Output of a DFT surrogate (not simulated directly):

| Formula | Theory | Remark | Static dielectric constant ε<sub>0</sub> |
|---|---|---|---|
| amorphous Si-W-O-N (cation ratio Si:W = 76:24, N/(N+O) = 0.44) | ML-DFT (r2SCAN) | a learned potential made the glass | 8.0 |
| amorphous In–Ge–As–S (9 at.% In, 39 at.% Ge, 31 at.% As and 21 at.% S) | ML-DFT (r2SCAN) | a learned potential made the glass | 22.3 |
| amorphous Si-Al-Ta-O-N (cation ratio Si:Al:Ta = 57:37:6, N/(N+O) = 0.32) | ML-DFT (r2SCAN) | a learned potential made the glass | 7.6 |
| amorphous In<sub>0.75</sub>Sn<sub>0.16</sub>W<sub>0.06</sub>Mg<sub>0.03</sub>O<sub>x</sub> | ML-DFT (r2SCAN) | a learned potential made the glass | 16.6 |
| amorphous Sr<sub>0.41</sub>Al<sub>0.35</sub>Hf<sub>0.24</sub>O<sub>x</sub> | ML-DFT (r2SCAN) | a learned potential made the glass | 12.3 |
| amorphous Ge–Te–S (37 at.% Ge, 33 at.% Te and 30 at.% S) | ML-DFT (r2SCAN) | a learned potential made the glass | 16.0 |
| amorphous Ta<sub>0.48</sub>Ga<sub>0.21</sub>Ti<sub>0.2</sub>W<sub>0.11</sub>O<sub>x</sub> | ML-DFT (r2SCAN) | a learned potential made the glass | 16.4 |
| amorphous Si70Al19B11 oxide | ML-DFT (r2SCAN) | a learned potential made the glass | 4.18 |
| amorphous Zr52Nb48 oxide | ML-DFT (r2SCAN) | a learned potential made the glass | 23.4 |
| amorphous Mg<sub>0.62</sub>Ta<sub>0.24</sub>Si<sub>0.14</sub>O<sub>x</sub> | ML-DFT (r2SCAN) | a learned potential made the glass | 11.8 |
| amorphous Ge–As–Sb–Te (24 at.% Ge, 24 at.% As, 26 at.% Sb and 26 at.% Te) | ML-DFT (r2SCAN) | a learned potential made the glass | 31.1 |
| amorphous Hf<sub>0.59</sub>Ga<sub>0.41</sub>O<sub>x</sub> | ML-DFT (r2SCAN) | a learned potential made the glass | 15.9 |